Machine-learning estimates, not calculations

## polar orthorhombic HfO2 (Pca21), nearest-neighbour configuration of Mn substituting for Hf and a single La atom replacing Hf
ML-estimated HSE06 results
binding energy (positive if they attract) (La_Hf(0) + Mn_Hf(+2) → La_Hf–Mn_Hf(+2)): 0.54 eV

## 4H-SiC (P63mc), N interstitial in the first coordination shell of Cl at an interstitial site
estimated HSE06 results
binding energy of the 0 complex: 2.22 eV